formula & space group & theory & predicted band gap [eV] \\
\hline
tetragonal NiIn3O6 & P42/mcm & ML-HSE06 & 1.92 \\
rhombohedral Sr2Cu2IrO6 & R-3m & ML-HSE06 & 0.52 \\
tetragonal Cs2OsCl4F2 & I4/mmm & ML-HSE06 & 2.19 \\
orthorhombic MnCu4NiAsS6 & Cmc21 & ML-HSE06 & 0.00 \\
VCo3Si6Ni7O23 & Fm-3m & an ML model of an optimally tuned hybrid with spin-orbit coupling & 3.64 \\
monoclinic (AgO2)7Pd(AgO)(PF6)8 & Cm & ML-HSE06+D3 & 1.82 \\
CaCdZrTiO6 & P42 & ML-HSE06 & 4.44 \\
monoclinic Rb3Ca2BiO6 & C2/m & ML-HSE06 & 3.19 \\